{"formula": "Mg₃W₂O₉", "sg": "P2₁/m, #11", "xc": "ML-DFT (PBEsol)", "modulus of rigidity (G) [GPa]": 29.4}